Machine-learning estimates, not calculations

compound & theory & remark & work of separation [J m-2] \\
\hline
Ce(001)–MgB-terminated MgB2(10−14) (aluminium diboride type) interface & surrogate r²SCAN+rVV10 & this method has passed no lab check, and failed one on pairs that react & 2.95 \\
rock-salt TbAs(100)/cubic InAs(110) stack & surrogate r²SCAN+rVV10 & this method failed a lab check: work of separation & 0.78 \\
hexagonal Zn(10-10)/tetragonal BaTe3(101) stack & surrogate r²SCAN+rVV10 & this method failed a lab check: work of separation & 0.65 \\
hexagonal Pd2Ge(11-21)/monoclinic Hf2Te(001) stack & surrogate r²SCAN+rVV10 & - & 1.84 \\
Pm-3m ThRh3(100) on Pm-3m Pd3Sn(111) & surrogate r²SCAN+rVV10 & - & 3.38 \\
MAX-phase V2GaC(10-10)/orthorhombic BaAg2(011) stack & surrogate r²SCAN+rVV10 & - & 1.15 \\
P63/mmc Pt2Si3(0001) on Fm-3m K2PdCl6(111) & surrogate r²SCAN+rVV10 & this method failed a lab check: work of separation & 1.21 \\
cubic YMg(110)/cubic MgPd(110) stack & surrogate r²SCAN+rVV10 & - & 2.26 \\